Machine-learning estimates, not calculations

2H-AlN, tantalum substituting for aluminum paired with an extra, interstitial hydrogen atom / ML-estimated HSE06 / reaction energy gain for Ta_Al(+1) + H_i(-1) → Ta_Al–H_i(0) 1.48 eV
zinc-blende ZnS, extra H atom between lattice sites directly beside one Li atom in place of a host Zn atom / surrogate HSE06 / binding energy (positive if they attract) (Fermi level at the conduction band's bottom) -0.31 eV
HfZrO4 (Pc), nearest-neighbor pair of lithium in place of one zirconium atom and substitutional beryllium on the zirconium sublattice, an ordered alloy / ML-estimated HSE06 / binding energy of the neutral pair 1.7 eV
CuAu-I ordered InGaAs2 (P-4m2), Ti on the In sublattice and the Be_Ga substitutional defect on neighbouring sites, an ordered alloy / ML-predicted HSE06 / neutral binding energy 0.85 eV